Surrogate-model predictions for possibly hypothetical materials

[ML-r²SCAN with HSE06 band edges] B1 aluminium nitride, substitutional nickel on the aluminum site (NiAl) (remark: further charges may be stable): E_CBM - E(1-/0) = 4.9 eV
[ML-HSE06] Ge2TeSe (R3m), Si on Ge's site (remark: further charges may be stable): E_CBM - E(1-/0) = 0.3 eV
[ML-r²SCAN with HSE06 band edges] zinc silicon diphosphide (I-42d), antisite zinc on the silicon sublattice (ZnSi) (remark: further charges may be stable): E_CBM - E(1-/0) = 1.7 eV
[ML-HSE06] ZnRh2Se4 (Fd-3m), interstitial hydrogen atom (H_i) (remark: further charges may be stable): E_CBM - E(1-/0) = 0.2 eV